According to ML-r2SCAN+U shifted to the HSE06 gap, Ba2Li12MnCr4As8O35 (space group P-1, #2) has a long-wavelength index of refraction of 1.77. At the ML-r2SCAN+rVV10 shifted to the HSE06 gap level, RbMn2Br5 (space group Immm, #71) shows a long-wavelength index of refraction of 1.87. According to ML-r2SCAN shifted to the HSE06 gap+SOC, Tl2PbCl4 (space group I4/mmm, #139) has a long-wavelength index of refraction of 2.03. At the ML-r2SCAN shifted to the HSE06 gap level, Y16CoW7O48 (space group P1, #1) shows a long-wavelength index of refraction of 2.20. At the ML-r2SCAN shifted to the HSE06 gap+SOC level, BaRaTe2 (space group Pnnm) shows a long-wavelength index of refraction of 2.30. According to ML-r2SCAN+rVV10 shifted to the HSE06 gap, Ge4H2Cl2N2S (space group P21/c, #14) has a long-wavelength index of refraction of 2.22. According to ML-r2SCAN+rVV10 shifted to the HSE06 gap, VH15C17O3 (space group I222) has a long-wavelength index of refraction of 1.82. At the ML-r2SCAN+rVV10 shifted to the HSE06 gap level, Sr2CdZnO2Te2 (space group P3m1) shows a long-wavelength index of refraction of 2.34. At the ML-r2SCAN shifted to the HSE06 gap level, NaYbGe2O6 (space group C2/c, #15) shows a long-wavelength index of refraction of 1.65. According to ML-r2SCAN+rVV10 shifted to the HSE06 gap, Ta(NF6)F4 (space group P-1) has a long-wavelength index of refraction of 1.490. At the ML-r2SCAN+rVV10 shifted to the HSE06 gap level, C12H12ClZrP2O3 (space group P-1, #2) shows a long-wavelength index of refraction of 1.85. According to ML-r2SCAN+rVV10 shifted to the HSE06 gap, Ba2SrSb2 (space group Pc, #7) has a long-wavelength index of refraction of 2.90. At the ML-r2SCAN shifted to the HSE06 gap level, calcium metatantalate (space group P42/mnm, #136) shows a long-wavelength index of refraction of 2.09. At the ML-r2SCAN shifted to the HSE06 gap level, CoK3F9 (space group Pm, #6) shows a long-wavelength index of refraction of 1.71. At the ML-r2SCAN shifted to the HSE06 gap level, Ga9Sb2IO20F4 (space group C2221, #20) shows a long-wavelength index of refraction of 1.91. At the ML-r2SCAN shifted to the HSE06 gap level, Cs2KReO4 (space group I-4) shows a long-wavelength index of refraction of 1.85.